Machine-learning estimates, not calculations

surrogate DFT-HSE06 run on rutile titanium(IV) oxide, P_Ti-F_O pair (remark: shallow levels aren't counted) finished: trap level E_t − E_v (2+/0) = 3.01 eV
surrogate DFT-HSE06 run on diamond cubic elemental silicon, Kᵢ-Ti_Si pair finished: association energy (energy cost of separating the pair) for neutral defects = 0.21 eV